Surrogate-model predictions for possibly hypothetical materials

ML-r²SCAN predicts that monoclinic Zr₃Mn₃Al₁₀Rh₂ (Pc) has a resistivity times mean free path along best axis of 27 ×10⁻¹⁶ Ω m².